* amorphous Ho2O3/GaN: ML-r2SCAN with hybrid band edges (remark: a learned potential made the glass; this method failed a lab check; 4f levels left out) conduction-band offset ΔEc (Ho2O3 minus GaN) 1.2 eV
* amorphous Tm0.8La0.2O1.5/InAs: ML-r2SCAN with hybrid band edges (remark: a learned potential made the glass; this method failed a lab check; 4f levels left out) conduction-band offset ΔEc (Tm0.8La0.2O1.5 minus InAs) 3.2 eV
* amorphous Zr0.8Al0.2O1.9/GaN: ML-r2SCAN with hybrid band edges (remark: a learned potential made the glass; this method failed a lab check) conduction-band offset ΔEc (Zr0.8Al0.2O1.9 minus GaN) 1.5 eV
* amorphous Sc0.6N0.4O1.9/GaN: ML-r2SCAN with hybrid band edges (remark: a learned potential made the glass; this method failed a lab check) conduction-band offset ΔEc (Sc0.6N0.4O1.9 minus GaN) 1.8 eV
* amorphous Y0.7Ti0.3O1.41N0.16 on 4H-SiC: ML-r2SCAN with hybrid band edges (remark: a learned potential made the glass; this method failed a lab check) conduction-band offset ΔEc (Y0.7Ti0.3O1.41N0.16 minus 4H-SiC) -0.1 eV
* amorphous Pr0.7Ca0.3O1.35/Si: ML-r2SCAN with hybrid band edges, after melting in r2SCAN (remark: this method failed a lab check; 4f levels left out) conduction-band offset ΔEc (Pr0.7Ca0.3O1.35 minus Si) 1.5 eV
* amorphous GaLuO3/GaN: ML-r2SCAN with hybrid band edges (remark: a learned potential made the glass; this method failed a lab check) conduction-band offset ΔEc (GaLuO3 minus GaN) 0.9 eV
* amorphous Ga0.7Ti0.3O1.65/ML MoSe2: ML-r2SCAN with hybrid band edges (remark: a learned potential made the glass; this method failed a lab check) conduction-band offset ΔEc (Ga0.7Ti0.3O1.65 minus MoSe2) 0.6 eV
* amorphous Mg0.9Hf0.1O1.1/4H-SiC: ML-r2SCAN with hybrid band edges (remark: a learned potential made the glass; this method failed a lab check) conduction-band offset ΔEc (Mg0.9Hf0.1O1.1 minus 4H-SiC) 0.0 eV
* amorphous Ce0.8Ta0.2O2.1 on monolayer WS2: ML-r2SCAN with hybrid band edges (remark: a learned potential made the glass; this method failed a lab check) conduction-band offset ΔEc (Ce0.8Ta0.2O2.1 minus WS2) 0.6 eV
* amorphous Ti0.6Sc0.4O1.8/GaN: ML-r2SCAN with hybrid band edges (remark: a learned potential made the glass; this method failed a lab check) conduction-band offset ΔEc (Ti0.6Sc0.4O1.8 minus GaN) 0.9 eV
* amorphous ZrO1.22N0.52/Ge: ML-r2SCAN with hybrid band edges (remark: a learned potential made the glass; this method failed a lab check) conduction-band offset ΔEc (Zr1O1.22N0.52 minus Ge) 1.4 eV
* amorphous Be0.8Ge0.2O1.03N0.11 on GaN: ML-r2SCAN with hybrid band edges (remark: a learned potential made the glass; this method failed a lab check) conduction-band offset ΔEc (Be0.8Ge0.2O1.03N0.11 minus GaN) 2.1 eV
* amorphous Ta2Si2O9 on InGaSb2: ML-r2SCAN with hybrid band edges (remark: a learned potential made the glass; this method failed a lab check) conduction-band offset ΔEc (Ta2Si2O9 minus InGaSb2) 2.5 eV
* amorphous Si0.7Ta0.3O2.15/4H-SiC: ML-r2SCAN with hybrid band edges (remark: a learned potential made the glass; this method failed a lab check) conduction-band offset ΔEc (Si0.7Ta0.3O2.15 minus 4H-SiC) 1.5 eV
* amorphous Ta2Ti2O9/ML WS2: ML-r2SCAN with hybrid band edges (remark: a learned potential made the glass; this method failed a lab check) conduction-band offset ΔEc (Ta2Ti2O9 minus WS2) 0.3 eV